ML-DFT-r2SCAN gives the ordered Cs0.875Rb0.125(1 0 0) surface (No. 225) a WF of 2.0 eV.
ML-DFT-r2SCAN gives the Hf2ScPb(0 1 0) surface (No. 63) a WF of 3.5 eV.